Formula; Functional; Specific interface energy γi [J m-2]
V/H-terminated diamond(001) interface; ML-r2SCAN; 2.86
ZrN/AlGaSb₂(001) interface; ML-r2SCAN; 1.29
Yb/AlP(001) interface; ML-r2SCAN; -1.28
In/InP(001) interface; ML-r2SCAN; 0.37
Pd₂Ge/AlAs(001) interface; ML-r2SCAN; 0.86
Zr₂Ni/diamond(001) interface; ML-r2SCAN; 2.74
YAg/AlN(0001̄) interface; ML-r2SCAN; 1.24
ErAu₂/Si(111) interface; ML-r2SCAN; 0.60
CuAl/Ga₂AsP(001) interface; ML-r2SCAN; 1.03
VB₂/β-Ga₂O₃(010) interface; ML-r2SCAN; 2.16
VH₂/AlP(001) interface; ML-r2SCAN; 1.09
Re/BeTe(110) interface; ML-r2SCAN; 1.86
Pd₅B₂/AlGaAs₂(110) interface; ML-r2SCAN; 0.48
Ni₂P/ZnO(0001̄) interface; ML-r2SCAN; 1.19
Mo on CdTe(110); ML-r2SCAN; 1.55
RhTe/ZnO(101̄0) interface; ML-r2SCAN; 1.03
BePd/ZnTe(110) interface; ML-r2SCAN; 0.93
TiAl₃/ZnO(0001) interface; ML-r2SCAN; -3.60
Er on ZnO(000-1); ML-r2SCAN; -7.10
AuCu on BeTe(001); ML-r2SCAN; 0.85
YB₁₂/Ga₂AsP(001) interface; ML-r2SCAN; 1.48
Ca5Si3 on H-terminated diamond(111); ML-r2SCAN; -0.29
BaSi6 on 3C-SiC(110); ML-r2SCAN; 1.48
PtSn₂/F-terminated diamond(110) interface; ML-r2SCAN; -4.09